Values estimated by a neural network (not first-principles results)

When RuS2 (space group Pa-3) (temperature: 300) is calculated with ML-DFT-r2SCAN, the Tr(κL)/3 of the isotopically pure material at 300 K (BTE, r2SCAN functional) is 35 W/mK. We ran ML-DFT-r2SCAN on BaO6P2 (space group #55) (absolute temperature 300 K) and found that its lattice contribution to thermal conductivity in the isotopically pure limit is 2.73 W/mK. We ran ML-DFT-r2SCAN on the scandium indium sulfide Sc3InS6 (space group #5) (temperature: 300) and found that its Tr(κL)/3 of the isotopically pure material at 300 K (BTE, r2SCAN functional) is 2.29 W/mK. We ran ML-DFT-r2SCAN on AgCu2F24K2Rb4 (space group #15) (absolute temperature 300 K) and found that its lattice contribution to thermal conductivity in the isotopically pure limit is 0.60 W/mK. When the bismuth hafnium fluoride BiHfF7 (space group #11) (absolute temperature 300 K) is calculated with ML-DFT-r2SCAN, the lattice contribution to thermal conductivity in the isotopically pure limit is 1.17 W/mK. We ran ML-DFT-r2SCAN on the silver chromium titanium sulfide AgCrTiS4 (space group #3) (temperature: 300) and found that its Tr(κL)/3 of the isotopically pure material at 300 K (BTE, r2SCAN functional) is 1.46 W/mK. When the barium silver oxide BaAgO2 (space group #12) (absolute temperature 300 K) is calculated with ML-DFT-r2SCAN, the lattice contribution to thermal conductivity in the isotopically pure limit is 3.3 W/mK. We ran ML-DFT-r2SCAN on B6FNd3O23Si5 (space group #6) (absolute temperature 300 K) and found that its lattice contribution to thermal conductivity in the isotopically pure limit is 3.7 W/mK. We ran ML-DFT-r2SCAN on CuFe3Ga4Na2Se12 (space group #187) (absolute temperature 300 K) and found that its lattice contribution to thermal conductivity in the isotopically pure limit is 1.57 W/mK. We ran ML-r²SCAN+rVV10 on the mercury zinc telluride HgZnTe2 (space group #31) (absolute temperature 300 K) and found that its lattice contribution to thermal conductivity in the isotopically pure limit is 1.04 W/mK. When CuFO3Ta (space group #2) (absolute temperature 300 K) is calculated with ML-DFT-r2SCAN, the lattice contribution to thermal conductivity in the isotopically pure limit is 7.5 W/mK. When BaO8P2Pu (space group #12) (absolute temperature 300 K) is calculated with ML-r²SCAN+U, the lattice contribution to thermal conductivity in the isotopically pure limit is 1.56 W/mK. When the barium lanthanum zinc selenide BaLa2ZnSe5 (space group #140) (absolute temperature 300 K) is calculated with ML-DFT-r2SCAN, the lattice contribution to thermal conductivity in the isotopically pure limit is 0.91 W/mK. We ran ML-r²SCAN+rVV10 on Ba10AlSi2Sb5 (space group Pbam) (at 300 K) and found that its lattice contribution to thermal conductivity in the isotopically pure limit is 0.81 W/mK. We ran ML-r²SCAN+rVV10 on N2SeTi2 (space group #71) and found that its Tr(κL)/3 of the isotopically pure material at 300 K (BTE, r2SCAN functional) is 12.4 W/mK. We ran ML-DFT-r2SCAN on the strontium aluminum sulfide SrAl4S7 (space group #31) and found that its Tr(κL)/3 of the isotopically pure material at 300 K (BTE, r2SCAN functional) is 0.94 W/mK. When RbZnAuS2 (space group Cccm) (temperature: 300) is calculated with ML-DFT-r2SCAN, the Tr(κL)/3 of the isotopically pure material at 300 K (BTE, r2SCAN functional) is 0.88 W/mK. When Cs4PbFeO6 (space group Amm2) (at 300 K) is calculated with ML-r²SCAN+U, the lattice contribution to thermal conductivity in the isotopically pure limit is 0.76 W/mK. We ran ML-DFT-r2SCAN on Bi2OsO6 (space group P21/c) (at 300 K) and found that its lattice contribution to thermal conductivity in the isotopically pure limit is 2.15 W/mK. When BaCs2GeSe4 (space group #111) (temperature: 300) is calculated with ML-r²SCAN+rVV10, the Tr(κL)/3 of the isotopically pure material at 300 K (BTE, r2SCAN functional) is 0.50 W/mK. We ran ML-DFT-r2SCAN on Cd2Mg2S2SeTe (space group #7) and found that its Tr(κL)/3 of the isotopically pure material at 300 K (BTE, r2SCAN functional) is 4.6 W/mK. We ran ML-r²SCAN+U on GeO4V (space group #2) (absolute temperature 300 K) and found that its lattice contribution to thermal conductivity in the isotopically pure limit is 13.3 W/mK. When Ba2GeO4 (space group #70) (absolute temperature 300 K) is calculated with ML-DFT-r2SCAN, the lattice contribution to thermal conductivity in the isotopically pure limit is 2.19 W/mK. When CoF6O3Sb3 (space group #146) (absolute temperature 300 K) is calculated with ML-r²SCAN+rVV10, the lattice contribution to thermal conductivity in the isotopically pure limit is 1.16 W/mK.